{"formula": "AgPtPdMg", "sg": "Pmmm", "xc": "ML-DFT (r2SCAN)", "first (lowest) plasmon energy [eV]": 15.0}
{"formula": "TiGeN", "sg": "P4/nmm", "xc": "ML-DFT (r2SCAN)", "first (lowest) plasmon energy [eV]": 15.8}
{"formula": "Zn2AgBa3", "sg": "Cmmm", "xc": "ML-DFT (r2SCAN)", "first (lowest) plasmon energy [eV]": 8.2}
{"formula": "SnMg2Sc", "sg": "I4/mmm", "xc": "ML-DFT (r2SCAN)", "first (lowest) plasmon energy [eV]": 13.2}
{"formula": "AgCu15Al4Sc3Y15", "sg": "P4/mmm", "xc": "ML-DFT (r2SCAN)", "first (lowest) plasmon energy [eV]": 12.8}
{"formula": "Co5Ga10Sc3Mg3", "sg": "Cmmm", "xc": "ML-DFT (r2SCAN)", "first (lowest) plasmon energy [eV]": 15.0}
{"formula": "La2MgSnN", "sg": "P4/mmm", "xc": "ML-DFT (r2SCAN)", "first (lowest) plasmon energy [eV]": 11.8}
{"formula": "La18Co3TeIr3Pt8", "sg": "C2/c", "xc": "ML-DFT (r2SCAN)", "first (lowest) plasmon energy [eV]": 11.2}